Source of all values: a machine-learned model estimating the named method's output, not calculations or measurements. Some random noise has been added.

Going by estimated r2SCAN+rVV10, the relaxed film-substrate work of separation for RuAl(110) deposited over 12.8 Mn atoms per square nanometre on TaB(111) (remark: this method has passed no lab check, and failed one on pairs that react) should be about 4.68 J/m^2.
The pair binding energy for neutral pair from neutral constituents (energy released on pairing) that estimated HSE06 assigns to the Li–Ru complex (Li_i–Ru_i) in elemental silicon-I is 1.2 eV.
When Hf on Ge's site next to Mg on Ge's site in zinc-blende SiGe (F-43m, an ordered alloy) is treated with estimated HSE06, the binding energy (positive if they attract) (between neutral defects) is about 0.6 eV.
Our estimated HSE06 estimate of the E_bind (positive means attraction) for neutral pair from neutral constituents for Hf on the Si site next to Cr on the Si site (HfSi–CrSi) in zinc-blende SiGe (F-43m, an ordered alloy) is 0.49 eV.
The value we adopt for the estimated HSE06 association energy for neutral defects (> 0 is attractive) of arsenic at the tin position paired with a sulfur interstitial in rutile stannic oxide (P4$_2$/mnm, tetragonal) is 1.94 eV.
Q: What is the estimated r2SCAN interfacial work of separation (both surfaces relaxed, impurity retained by the one that binds it more strongly) for Cu(111) on WSi2(001) with Mn at a coverage of 0.40 ML trapped beneath the film (remark: not checked against measurements)? A: about 2.8 J/m^2.
For B occupying one Si site where a-Ta0.7Ga0.3O2.2 meets Si(100) (remark: an idealized interface; a learned potential made the glass), we find the estimated r2SCAN interface segregation energy to be 0.0 eV.
For reference, the estimated HSE06 pairing energy (isolated neutral defects minus neutral pair, positive if bound) for the 1NN complex of Mn on the W sublattice with the Au_W substitutional defect in WSe2 monolayer is 1.2 eV.
For the binding energy of the added interstitial for interstitial Fe trapped by a vacant site bordered by two As in substitutional positions in Si (silicon) (remark: all defects neutral), the estimated HSE06 value is about 2.8 eV.
In estimated r2SCAN+rVV10, the relaxed work of adhesion associated with the Rh(111)/baddeleyite-type ZrO2(-111) interface with 13.5 B atoms per square nanometre (remark: this method failed a lab check: a work of adhesion's change between two substrates) is 1.80 J/m^2.
Evaluating the interstitial detachment energy (cost of moving the added interstitial far from the cluster, all species neutral) for silicon containing the Co interstitial attached to a dopant-vacancy complex of composition Se3V with estimated HSE06 gives 1.67 eV.
For the Cu(111)/TiN(001) boundary decorated with a sheet density of 1.3e15 B atoms per cm² (remark: not checked against measurements), estimated r2SCAN gives the separation energy per unit area (after relaxation, impurity kept on the side that minimizes the energy) as about 1.9 J/m^2.
Question: For a vacancy decorated with one N on adjacent substitutional sites in Si with a single Zr interstitial attached, what is the interstitial trapping energy (energy before capture minus energy after, neutral charge states throughout) in estimated HSE06? Answer: 4.0 eV.
